compound & functional & remark & static dielectric constant ε0 \\
\hline
non-crystalline NbTiGeOx (Nb:Ti:Ge = 55:28:17) & ML-r²SCAN & a learned potential made the glass & 20.6 \\
non-crystalline Si-Y-O-N (cation ratio Si:Y = 85:15, N/(N+O) = 0.29) & ML-r²SCAN & a learned potential made the glass & 7.20 \\
non-crystalline AlSiGeOx (Al:Si:Ge = 70:16:14) & ML-r²SCAN & a learned potential made the glass & 7.9 \\
non-crystalline Ge–As–Te (36 at.% Ge, 43 at.% As and 21 at.% Te) & ML-r²SCAN & a learned potential made the glass & 23.1 \\
amorphous Zn55S25Sn20 oxide & ML-r²SCAN & a learned potential made the glass & 11.0 \\
non-crystalline In–Sb–Te–O (8 at.% In, 76 at.% Sb, 4 at.% Te and 12 at.% O) & ML-r²SCAN & a learned potential made the glass & 36.5 \\
non-crystalline Si:H (34 at.% H, ρ = 1.848 g/cm³) & ML-r²SCAN & a learned potential made the glass & 10.1 \\
non-crystalline Ga-In-Zn-O (cation ratio Ga:In:Zn = 46:44:10) & ML-r²SCAN & a learned potential made the glass & 13.9 \\
non-crystalline Mo–N–H (39 at.% Mo, 56 at.% N and 5 at.% H, ρ = 2.849 g/cm³) & ML-r²SCAN & a learned potential made the glass & 16.7 \\
non-crystalline TiBaZrOx (Ti:Ba:Zr = 51:33:16) & ML-r²SCAN & a learned potential made the glass & 18.6 \\
non-crystalline Hf-Lu-O-N (cation ratio Hf:Lu = 95:5, N/(N+O) = 0.5) & ML-r²SCAN & a learned potential made the glass & 24.8 \\
non-crystalline WInZnOx (W:In:Zn = 48:38:14) & ML-r²SCAN & a learned potential made the glass & 12.8 \\
amorphous Si52H39N9 at 2.093 g/cm³ & ML-r²SCAN & a learned potential made the glass & 10.6 \\
non-crystalline germanium titanium oxide (Ti/(Ge+Ti) = 0.38) & ML-r²SCAN & a learned potential made the glass & 9.9 \\
amorphous Ta71Hf13Si11Cu5 oxide & ML-r²SCAN & a learned potential made the glass & 15.9 \\
amorphous Mg48Si32Hf20 oxide & ML-r²SCAN & a learned potential made the glass & 9.9 \\
non-crystalline As–Te–Se (20 at.% As, 37 at.% Te and 43 at.% Se) & ML-r²SCAN & a learned potential made the glass & 20.2 \\
non-crystalline Al-Hf-In-Ti-O-N (cation ratio Al:Hf:In:Ti = 47:25:23:5, N/(N+O) = 0.13) & ML-r²SCAN & a learned potential made the glass & 14.5 \\
amorphous Zn37Ag27Sn21In15 oxide & ML-r²SCAN & a learned potential made the glass & 15.4 \\
amorphous Nb60Ta35Mg5 oxide & ML-r²SCAN & a learned potential made the glass & 21.4 \\
amorphous Zn60Ga29In11 oxide & ML-r²SCAN & a learned potential made the glass & 12.7 \\
amorphous B65Si18Al11Na6 oxide & ML-r²SCAN & a learned potential made the glass & 4.12 \\
amorphous Ta59Se23B18 & ML-r²SCAN & a learned potential made the glass & 18.1 \\
amorphous Si73Zr18La9 oxynitride with 50% N & ML-r²SCAN & a learned potential made the glass & 11.4 \\
non-crystalline Si-Ca-O-N (cation ratio Si:Ca = 68:32, N/(N+O) = 0.22) & ML-r²SCAN & a learned potential made the glass & 8.2 \\
amorphous Si85Zn15 oxide & ML-r²SCAN & a learned potential made the glass & 4.57 \\
non-crystalline Si-Ca-O-N (cation ratio Si:Ca = 67:33, N/(N+O) = 0.54) & ML-r²SCAN & a learned potential made the glass & 10.0 \\
non-crystalline B-Si-O-N (cation ratio B:Si = 98:2, N/(N+O) = 0.39) & ML-r²SCAN & a learned potential made the glass & 4.30 \\
non-crystalline SiBN (atomic ratio Si:B:N = 54:10:36, ρ = 2.387 g/cm³) & ML-r²SCAN & a learned potential made the glass & 12.0 \\
non-crystalline In-Zn-Ga-O (cation ratio In:Zn:Ga = 67:21:12) & ML-r²SCAN & a learned potential made the glass & 15.2 \\
non-crystalline Ge–Se–S (19 at.% Ge, 57 at.% Se and 24 at.% S) & ML-r²SCAN & a learned potential made the glass & 6.72 \\
non-crystalline ZnGaLiOx (Zn:Ga:Li = 60:21:19) & ML-r²SCAN & a learned potential made the glass & 11.4 \\